Machine-learning estimates, not calculations

Crystal & Method & Remark & W$_{sep}$ [J/m^2] \\
\hline
Mg(10$\bar{1}$0) grown on InSe(0001) (P6$_3$/mmc) & surrogate r2SCAN+rVV10 & this method failed a lab check: work of separation & 0.4 \\
PbF$_2$(111) with a W(110) overlayer & surrogate r2SCAN+rVV10 & this method failed a lab check: a work of adhesion's change between two substrates & 1.1 \\
NbIr$_3$(100) grown on YCu$_5$(10$\bar{1}$0) & surrogate r2SCAN+rVV10 & - & 4.3 \\
P63/mcm Ti5Si3(0001) on Cmcm ScSi(010) & surrogate r2SCAN+rVV10 & - & 2.5 \\
SrNb$_4$O$_6$(001) grown on NaBr(100) & surrogate r2SCAN+rVV10 & this method failed a lab check: work of separation & 1 \\
Nb$_4$AlC$_3$(0001) grown on TaO$_2$(110) & surrogate r2SCAN+rVV10 & - & 2.9 \\
LaS(100) grown on WSe$_2$(0001) & surrogate r2SCAN+rVV10 & this method failed a lab check: work of separation & 0.8 \\
Ni$_2$Ge(001) grown on BeF$_2$(10$\bar{1}$0) & surrogate r2SCAN+rVV10 & this method failed a lab check: work of separation & 0.6 \\
Fd-3m LiZn(100) on C2/m Ni3Sn4(100) & surrogate r2SCAN+rVV10 & - & 2.3 \\
hexagonal C(0001) grown on Ag$_2$ZnSiO$_4$(010) & surrogate r2SCAN+rVV10 & this method failed a lab check: work of separation & 0.4 \\
Pd$_7$Se$_2$(10$\bar{1}$) grown on Nb$_2$GaC(0001) & surrogate r2SCAN+rVV10 & - & 4.5 \\
Pt$_2$Te$_3$(0001) grown on ZrB$_2$(11$\bar{2}$0) & surrogate r2SCAN+rVV10 & - & 1.5 \\
Fm-3m Cu(100) on P6/mmm HfB2(10-11) & surrogate r2SCAN+rVV10 & - & 3.4 \\
K(100) grown on tetragonal YSi$_2$(001) & surrogate r2SCAN+rVV10 & - & 1.1 \\
LiGa(111) grown on SnO(001) & surrogate r2SCAN+rVV10 & this method failed a lab check: work of separation & 0.4 \\
Bi$_3$Se$_4$(0001) grown on LiGa(110) & surrogate r2SCAN+rVV10 & - & 1.2 \\
Fm-3m LaSe(100) on P4/nmm HfSiS(001) & surrogate r2SCAN+rVV10 & - & 1 \\
MoSi$_2$(001) grown on YB$_2$(10$\bar{1}$1) & surrogate r2SCAN+rVV10 & - & 2.7 \\
C-terminated Ti$_3$AlC(001) with a Zn(0001) overlayer & surrogate r2SCAN+rVV10 & this method has passed no lab check, and failed one on pairs that react & 2.2 \\
Fm-3m HoS(100) on P63/mmc Ru(0001) & surrogate r2SCAN+rVV10 & - & 2.5 \\
Pd(100) grown on Nb$_3$Au(100) & surrogate r2SCAN+rVV10 & - & 4.8 \\
Pt$_2$B(0001) grown on GaAs(111)A & surrogate r2SCAN+rVV10 & this method failed a lab check: work of separation & 2.1 \\
BaZrO$_3$(100) grown on NbFeSb(100) & surrogate r2SCAN+rVV10 & - & 1.6 \\
Ti$_3$AlC(111) grown on Cu$_2$GeTe$_3$(010) & surrogate r2SCAN+rVV10 & - & 2.3 \\